Compound & Symmetry & System & Method & Remark & Result \\
\hline
Ga2SbAs & Pmc21 & (011) surface, from the bulk band edges & ML-HSE06 & - & E_vac − E_VBM 4.79 eV \\
SrGd2BeO5 & Pnma & - & ML-HSE06, on the structure from r2SCAN & - & HSE06 electronic dielectric constant 3.92 \\
Al2Sn4Bi15 & C2/c & neutral Al vacancy, Al-rich & ML-r2SCAN+rVV10 & - & formation enthalpy 0.54 eV \\
crystalline MoTiC2/amorphous HfSiO4 interface & - & - & ML-r2SCAN & a learned potential made the glass; this method failed a lab check & EWF 4.55 eV \\
Cd2Pt3O8 & R-3m & - & ML-r2SCAN & without LO-TO splitting & highest optical phonon frequency at Γ 647 cm^-1 \\
PbZr0.25Sn0.75O3/KTa0.75Nb0.25O3 on KTaO3(001) & - & - & an ML model of a dielectric-dependent hybrid+SOC & this method failed a lab check & valence band offset of PbZr0.25Sn0.75O3 with respect to KTa0.75Nb0.25O3 0.66 eV \\
amorphous SiO2/HfO2 with a mixed-oxide dipole layer (75% Zr, 25% Ba) & - & - & ML-r2SCAN & a learned potential made the glass; this method failed a lab check; the HfO2 is largely crystalline & Vth change -0.530 V \\
amorphous Ge40Si29Ta26Nb5 oxide & - & - & ML-r2SCAN+rVV10 & a learned potential made the glass & formation energy per atom -2.48 eV atom⁻¹ \\
BeFeSiO4 & R3 & - & ML-HSE06 & - & predicted energy band gap 3.69 eV \\
Al(111) on WC-ended W2C(110) (ζ-Fe2N structure) & - & - & ML-r2SCAN+rVV10 & this method failed a lab check & interfacial cleavage energy 3.53 J/m^2 \\
diamond(001) with a RhGe overlayer & - & - & ML-r2SCAN with HSE06 band edges & this method failed a lab check & E_c − E_F at the interface 4.62 eV \\
CaTl2In2Se7 & P-1 & - & ML-r2SCAN+rVV10 & - & hole effective mass 1.08 m_e \\
Mo2(CO3)F2 & Pbcn & - & ML-r2SCAN & - & ΔE_f -1.94 eV atom⁻¹ \\
orthorhombic IrGe(001) on top of orthorhombic CaSnO3(010), lattice match 2 & - & - & ML-r2SCAN+rVV10 with HSE06 band edges & this method failed a lab check & E_c − E_F at the interface 1.16 eV \\
SiO2(100) (P4_12_12) on tetragonal NaMgAs(001) & - & - & ML-r2SCAN+rVV10 with HSE06 band edges & - & valence band offset of SiO2 with respect to NaMgAs -3.96 eV \\
Fm-3m LiH(100) on P42/mnm MgF2(100) & - & - & ML-r2SCAN+rVV10 & this method failed a lab check & work of separation (WoS) 0.53 J/m^2 \\
LuBiSc2(BO3)4 & P1 & - & ML-r2SCAN & - & high-frequency dielectric constant ε_∞ (r2SCAN) 3.75 \\
Nd2CdSe4 & Pnma & - & ML-HSE06 & 4f levels left out & predicted energy band gap 2.57 eV \\
Ru(0001)/1L GaSe contact & - & - & ML-r2SCAN+rVV10 with HSE06 band edges & this method failed a lab check & E_c − E_F at the interface 0.90 eV \\
amorphous Lu0.6P0.4O1.9 on top of GaN & - & - & ML-r2SCAN with hybrid band edges & a learned potential made the glass; this method failed a lab check & conduction band discontinuity (Lu0.6P0.4O1.9 relative to GaN) 3.14 eV \\
amorphous zirconium-zinc-silicon-antimony (55 at.% Zr, 9 at.% Zn, 21 at.% Si and 15 at.% Sb) & - & - & ML-r2SCAN+rVV10 & a learned potential made the glass & formation energy per atom -0.59 eV atom⁻¹ \\
monoclinic BiO2(100) on cubic Si(110) & - & - & ML-r2SCAN+rVV10 with HSE06 band edges & - & valence band offset of BiO2 with respect to Si -1.22 eV \\
rhombohedral KPrS2(10-14) on orthorhombic Pb2OClF(010) & - & - & ML-r2SCAN+rVV10 with HSE06 band edges & 4f levels left out & valence band offset of KPrS2 with respect to Pb2OClF 1.23 eV \\
La2CoZnN & P4/mmm & - & ML-r2SCAN & - & plasma energy 3.41 eV \\